Within ML-r2SCAN+rVV10 shifted to the HSE06 gap, NaBeScCl4 in I213 is found to have a photon energy at which the direct absorption coefficient reaches 1 μm⁻¹ of 1.9 eV.
C16H15BrN2O2 in P-1 was studied in ML-r2SCAN+rVV10 shifted to the HSE06 gap, where its photon energy at which the direct absorption coefficient reaches 1 μm⁻¹ equals 3.4 eV.
ZrMoCo2Sb2 in Pm was studied in ML-r2SCAN shifted to the HSE06 gap, where its photon energy at which the direct absorption coefficient reaches 1 μm⁻¹ equals 1.7 eV.
Within ML-r2SCAN+U shifted to the HSE06 gap, MnLi2F6 in P63mc is found to have a photon energy at which the direct absorption coefficient reaches 1 μm⁻¹ of 5.5 eV.
Si33H34BLiBr2O6 in P1 was studied in ML-r2SCAN+rVV10 shifted to the HSE06 gap, where its photon energy at which the direct absorption coefficient reaches 1 μm⁻¹ equals 2.8 eV.
Bi2Sn3Ni3U3Cs3Se15 in Cc was studied in ML-r2SCAN shifted to the HSE06 gap, where its photon energy at which the direct absorption coefficient reaches 1 μm⁻¹ equals 1.6 eV.
Within ML-r2SCAN shifted to the HSE06 gap, LiEu3TiO4Cl3 in Pmna is found to have a photon energy at which the direct absorption coefficient reaches 1 μm⁻¹ of 2.5 eV.
Within ML-r2SCAN shifted to the HSE06 gap, NaVO8I2 in P21/c is found to have a photon energy at which the direct absorption coefficient reaches 1 μm⁻¹ of 4.2 eV.
Ag6Mo10O33 in P-1 was studied in ML-r2SCAN shifted to the HSE06 gap, where its photon energy at which the direct absorption coefficient reaches 1 μm⁻¹ equals 3.0 eV.
Cd2TeO6H2 in P21/c was studied in ML-r2SCAN shifted to the HSE06 gap, where its photon energy at which the direct absorption coefficient reaches 1 μm⁻¹ equals 4.0 eV.
Within ML-r2SCAN+rVV10 shifted to the HSE06 gap, GdRbSSe in R3m is found to have a photon energy at which the direct absorption coefficient reaches 1 μm⁻¹ of 3.4 eV.
Within ML-r2SCAN+rVV10 shifted to the HSE06 gap, TiMg3Se5 in P2/c is found to have a photon energy at which the direct absorption coefficient reaches 1 μm⁻¹ of 1.2 eV.
Cu2Pb6S7 in P1 was studied in ML-r2SCAN shifted to the HSE06 gap, where its photon energy at which the direct absorption coefficient reaches 1 μm⁻¹ equals 1.4 eV.
Within ML-r2SCAN shifted to the HSE06 gap with spin–orbit coupling, Mn2CaSe3 in Fmm2 is found to have a photon energy at which the direct absorption coefficient reaches 1 μm⁻¹ of 2.7 eV.
Within ML-r2SCAN shifted to the HSE06 gap, MgCd2O3 in Cmcm is found to have a photon energy at which the direct absorption coefficient reaches 1 μm⁻¹ of 2.8 eV.
Pu3BaCs2O12 in P-1 was studied in ML-r2SCAN+U shifted to the HSE06 gap, where its photon energy at which the direct absorption coefficient reaches 1 μm⁻¹ equals 2.6 eV.
MgSb2F12 in C2 was studied in ML-r2SCAN+rVV10 shifted to the HSE06 gap, where its photon energy at which the direct absorption coefficient reaches 1 μm⁻¹ equals 7.1 eV.
Ba2HgB2O6 in C2/c was studied in ML-r2SCAN shifted to the HSE06 gap, where its photon energy at which the direct absorption coefficient reaches 1 μm⁻¹ equals 4.4 eV.
C15H10ClNO4Hf in P-1 was studied in ML-r2SCAN+rVV10 shifted to the HSE06 gap, where its photon energy at which the direct absorption coefficient reaches 1 μm⁻¹ equals 3.4 eV.
Within ML-r2SCAN+rVV10 shifted to the HSE06 gap, C4F10Cl2N10Pb in C2/c is found to have a photon energy at which the direct absorption coefficient reaches 1 μm⁻¹ of 4.9 eV.
Within ML-r2SCAN+rVV10 shifted to the HSE06 gap, CaMgO4 in R-3 is found to have a photon energy at which the direct absorption coefficient reaches 1 μm⁻¹ of 5.7 eV.
BeKF3 in P212121 was studied in ML-r2SCAN shifted to the HSE06 gap, where its photon energy at which the direct absorption coefficient reaches 1 μm⁻¹ equals 9.8 eV.
Y3TeO9Ga in P63 was studied in ML-r2SCAN shifted to the HSE06 gap, where its photon energy at which the direct absorption coefficient reaches 1 μm⁻¹ equals 5.3 eV.
Within ML-r2SCAN+U+rVV10 shifted to the HSE06 gap, MnSrRbCl5 in C2/c is found to have a photon energy at which the direct absorption coefficient reaches 1 μm⁻¹ of 5.9 eV.